Machine-learning estimates, not calculations

Task: estimate the estimated HSE06 result for the (N_O–Mn_i) defect complex in wurtzite zinc monoxide [P6_3mc, hexagonal].
Answer: E_b (Fermi energy at mid-gap, energy released on pairing) 1.77 eV

Task: estimate the surrogate HSE06 result for the (Sb_Si–V_Si) defect complex in quartz (silicon(IV) oxide) [P3_221, trigonal].
Answer: E_b (Fermi energy at the valence band edge, energy released on pairing) 1.52 eV